Predictions of a model fitted to DFT for known or invented materials (not simulated directly)

Q: What does ML-HSE06 + SOC give for the junction between AlxGa1−xN (x = 0.4375) and ZnO, coherently strained to (0001)-oriented GaN (remark: this method failed a lab check)?
A: The valence band offset ΔE_v (positive if lower in ZnO) is -0.38 eV.

Task: estimate the ML-HSE06 + SOC result for the junction between GaAs1−xPx (x = 0.4375) and Al0.6875Ga0.3125As0.1875P0.8125, coherently strained to (110)-oriented Al0.8125Ga0.1875P (remark: this method failed a lab check).
Answer: valence band offset ΔE_v (positive if lower in Al0.6875Ga0.3125As0.1875P0.8125) 0.70 eV

Q: What does ML-HSE06 + SOC give for the junction between GaAs and InxGa1−xP (x = 0.8125), coherently strained to (110)-oriented In0.3125Ga0.6875As (remark: this method failed a lab check)?
A: The valence band offset ΔE_v (positive if lower in In0.8125Ga0.1875P) is 0.50 eV.

Task: estimate the ML-HSE06 + SOC result for the junction between AlP1−xSbx (x = 0.1875) and In0.125Al0.875As0.0625P0.9375, coherently strained to (110)-oriented GaAs (remark: this method failed a lab check).
Answer: valence band offset ΔE_v (positive if lower in In0.125Al0.875As0.0625P0.9375) 0.40 eV

Q: What does ML-HSE06 + SOC give for the junction between AlAs1−xPx (x = 0.5) and GaAs, coherently strained to (001)-oriented Al0.3125Ga0.6875P (remark: this method failed a lab check)?
A: The valence band offset ΔE_v (positive if lower in GaAs) is -0.93 eV.

Q: What does ML-HSE06 + SOC give for In0.6875Al0.3125As0.875P0.125/In0.0625Al0.9375As0.8125Sb0.1875 on InP(001) (remark: this method failed a lab check)?
A: The valence band offset ΔE_v (positive if lower in In0.0625Al0.9375As0.8125Sb0.1875) is 0.01 eV.

Q: What does ML-HSE06 + SOC give for the junction between GaSb and GaAs1−xSbx (x = 0.6875), coherently strained to (001)-oriented Al0.4375Ga0.5625Sb (remark: this method failed a lab check)?
A: The valence band offset ΔE_v (positive if lower in GaAs0.3125Sb0.6875) is 0.02 eV.

Q: What does ML-HSE06 + SOC give for the junction between HgxCd1−xTe (x = 0.6875) and Hg0.125Cd0.875Se0.0625Te0.9375, coherently strained to (001)-oriented Zn0.125Cd0.875Te (remark: this method failed a lab check)?
A: The valence band offset ΔE_v (positive if lower in Hg0.125Cd0.875Se0.0625Te0.9375) is 0.28 eV.

Q: What does ML-HSE06 + SOC give for the junction between AlAs1−xSbx (x = 0.5625) and AlAs, coherently strained to (001)-oriented In0.375Al0.625As (remark: this method failed a lab check)?
A: The valence band offset ΔE_v (positive if lower in AlAs) is 0.60 eV.

Q: What does ML-HSE06 + SOC give for the junction between GaP and In0.4375Al0.5Ga0.0625As, coherently strained to (001)-oriented InAs (remark: this method failed a lab check)?
A: The valence band offset ΔE_v (positive if lower in In0.4375Al0.5Ga0.0625As) is 0.26 eV.

Q: What does ML-HSE06 + SOC give for the junction between In0.9375Al0.0625As0.9375Sb0.0625 and GaSb, coherently strained to (110)-oriented InP (remark: this method failed a lab check)?
A: The valence band offset ΔE_v (positive if lower in GaSb) is -0.63 eV.

Task: estimate the ML-HSE06 + SOC result for Ge/Al0.0625Ga0.9375As0.875P0.125 on Zn0.125Cd0.875Se(001) (remark: this method failed a lab check).
Answer: valence band offset ΔE_v (positive if lower in Al0.0625Ga0.9375As0.875P0.125) 0.52 eV

Task: estimate the ML-HSE06 + SOC result for the junction between InxAl1−xAs (x = 0.75) and InxAl1−xSb (x = 0.25), coherently strained to (001)-oriented InAs (remark: this method failed a lab check).
Answer: valence band offset ΔE_v (positive if lower in In0.25Al0.75Sb) -0.49 eV

Q: What does ML-HSE06 + SOC give for In0.1875Ga0.8125As0.0625Sb0.9375/In0.625Al0.375As0.4375P0.5625 on AlP0.3125Sb0.6875(001) (remark: this method failed a lab check)?
A: The valence band offset ΔE_v (positive if lower in In0.625Al0.375As0.4375P0.5625) is 1.12 eV.

Q: What does ML-HSE06 + SOC give for the junction between ZnS1−xTex (x = 0.5625) and HgxCd1−xSe (x = 0.3125), coherently strained to (001)-oriented InP (remark: this method failed a lab check)?
A: The valence band offset ΔE_v (positive if lower in Hg0.3125Cd0.6875Se) is 0.21 eV.

Q: What does ML-HSE06 + SOC give for Al0.625Ga0.375As0.375P0.625/Al0.4375Ga0.5625As0.6875P0.3125 on InP(001) (remark: this method failed a lab check)?
A: The valence band offset ΔE_v (positive if lower in Al0.4375Ga0.5625As0.6875P0.3125) is -0.17 eV.

Q: What does ML-HSE06 + SOC give for the junction between In0.25Al0.75As0.625Sb0.375 and In0.375Al0.25Ga0.375As, coherently strained to (001)-oriented GaSb (remark: this method failed a lab check)?
A: The valence band offset ΔE_v (positive if lower in In0.375Al0.25Ga0.375As) is -0.03 eV.

Q: What does ML-HSE06 + SOC give for the junction between GaAs and GaAs1−xSbx (x = 0.5625), coherently strained to (110)-oriented Ge (remark: this method failed a lab check)?
A: The valence band offset ΔE_v (positive if lower in GaAs0.4375Sb0.5625) is -0.75 eV.

Q: What does ML-HSE06 + SOC give for the junction between ZnSe and In0.0625Al0.1875Ga0.75As, coherently strained to (001)-oriented GaSb (remark: this method failed a lab check)?
A: The valence band offset ΔE_v (positive if lower in In0.0625Al0.1875Ga0.75As) is -0.74 eV.

Q: What does ML-HSE06 + SOC give for GaAs/In0.9375Al0.0625As0.75P0.25 on GaAs(110) (remark: this method failed a lab check)?
A: The valence band offset ΔE_v (positive if lower in In0.9375Al0.0625As0.75P0.25) is -0.24 eV.

Task: estimate the ML-HSE06 + SOC result for the junction between InxAl1−xAs (x = 0.4375) and In0.4375Al0.3125Ga0.25P, coherently strained to (001)-oriented ZnS0.125Se0.875 (remark: this method failed a lab check).
Answer: valence band offset ΔE_v (positive if lower in In0.4375Al0.3125Ga0.25P) 0.54 eV

Task: estimate the ML-HSE06 + SOC result for the junction between InAs and In0.625Ga0.375As0.9375P0.0625, coherently strained to (001)-oriented InAs0.25P0.75 (remark: this method failed a lab check).
Answer: valence band offset ΔE_v (positive if lower in In0.625Ga0.375As0.9375P0.0625) 0.11 eV

Task: estimate the ML-HSE06 + SOC result for the junction between AlxGa1−xAs (x = 0.75) and GaP, coherently strained to (001)-oriented GaAs (remark: this method failed a lab check).
Answer: valence band offset ΔE_v (positive if lower in GaP) -0.15 eV

Q: What does ML-HSE06 + SOC give for Al0.1875Ga0.8125N/In0.1875Al0.4375Ga0.375N on GaN(0001) (remark: this method failed a lab check)?
A: The valence band offset ΔE_v (positive if lower in In0.1875Al0.4375Ga0.375N) is -0.06 eV.